monoclinic Sc2S3 (scandium sesquisulfide) (space group No. 12), Zr at the Sc position, in the growth environment that most promotes this defect / ML-r2SCAN with HSE06 band edges (remark: further charges may be stable) / defect formation energy E^f for a mid-gap Fermi level: -0.73 eV